Surrogate-model predictions

compound & theory & remark & ideal work of separation [J/m^2] \\
\hline
Fm-3m Au(111) on F-43m CuCl(111)A & ML-predicted r2SCAN+rVV10 & this method failed a lab check: work of separation & 0.6 \\
C2/m Hf$_2$Te(100) on a R$\bar{3}$m La$_2$GeI$_2$(0001) substrate & ML-predicted r2SCAN+rVV10 & this method failed a lab check: work of separation & 0.4 \\
Fd-3m LiZn(110) on R-3m HgIn(01-12) & ML-predicted r2SCAN+rVV10 & - & 1.6 \\
F$\bar{4}$3m gallium nitride (111)A on a P6$_3$/mmc Zr$_2$N$_2$S(0001) substrate & ML-predicted r2SCAN+rVV10 & - & 3.1 \\
I4/mmm NbPd$_3$(112) on a Pm$\bar{3}$m HfRu(100) substrate & ML-predicted r2SCAN+rVV10 & - & 4.3 \\
I4/mcm dizirconium silicide (101) on an I$\bar{4}$2d silver gallium selenide (110) substrate & ML-predicted r2SCAN+rVV10 & this method failed a lab check: work of separation & 2.1 \\
I4/mmm titanium trialuminide (001) on a Pca2$_1$ cobalt sulfarsenide (100) substrate & ML-predicted r2SCAN+rVV10 & this method failed a lab check: work of separation & 2.7 \\
R$\bar{3}$m Ba$_3$Nb$_2$O$_8$(01$\bar{1}$2) on a Pnma strontium carbonate (001) substrate & ML-predicted r2SCAN+rVV10 & - & 0.9 \\
rutile-structured iridium oxide (110)–copper(001) interface & ML-predicted r2SCAN+rVV10 & this method has passed no lab check, and failed one on pairs that react & 2.5 \\
Pnma Ir$_2$Si(100) on an I4/mmm strontium orthotitanate (001) substrate & ML-predicted r2SCAN+rVV10 & this method failed a lab check: work of separation & 1.6 \\
Cmcm zirconium disilicide (001) on a P4/nmm TaMoN(001) substrate & ML-predicted r2SCAN+rVV10 & - & 1.7 \\
orthorhombic perovskite-structured lanthanum indate (010)–copper(111) interface & ML-predicted r2SCAN+rVV10 & this method failed a lab check: a work of adhesion's change between two substrates & 2 \\
P4/mmm BaNb$_4$O$_6$(001) on a Fm$\bar{3}$m aluminum(100) substrate & ML-predicted r2SCAN+rVV10 & - & 1.3 \\
Fm$\bar{3}$m copper(100) on a P2$_1$/m Ir$_4$Si$_5$(10$\bar{1}$) substrate & ML-predicted r2SCAN+rVV10 & - & 3.2 \\
P4/mbm Mo$_3$B$_2$(100) on a Pm$\bar{3}$m HfRu(110) substrate & ML-predicted r2SCAN+rVV10 & - & 4.8 \\
I4/mmm indium(110) on a P$\bar{3}$m1 hafnium disulfide (0001) substrate & ML-predicted r2SCAN+rVV10 & this method failed a lab check: work of separation & 0.4 \\
C222$_1$ Y$_3$TaO$_7$(100) on a R$\bar{3}$c lanthanum aluminate (11$\bar{2}$0) substrate & ML-predicted r2SCAN+rVV10 & - & 1.5 \\
P4$_1$2$_1$2 silica(001) on a F$\bar{4}$3m NdPdBi(110) substrate & ML-predicted r2SCAN+rVV10 & - & 1.8 \\
Cmcm NbB(010) on P63/mmc Tc(10-11) & ML-predicted r2SCAN+rVV10 & - & 5.2 \\
P4/mmm iron platinum (100) on an I4/mmm Y$_2$BiO$_2$(101) substrate & ML-predicted r2SCAN+rVV10 & - & 2.2 \\
R-3c Ti2O3(0001) on R-3m PtCoO2(0001) & ML-predicted r2SCAN+rVV10 & - & 5.2 \\
R$\bar{3}$ calcium stannate (10$\bar{1}$4) on a Pnma gadolinium scandate (001) substrate & ML-predicted r2SCAN+rVV10 & - & 2.4 \\
Pm$\bar{3}$m Ba$_3$SnO(100) on a Pm$\bar{3}$m PdCu$_3$(100) substrate & ML-predicted r2SCAN+rVV10 & - & 2.1 \\
P4/mmm titanium aluminide (110) on a Cmcm BaPd(010) substrate & ML-predicted r2SCAN+rVV10 & - & 1 \\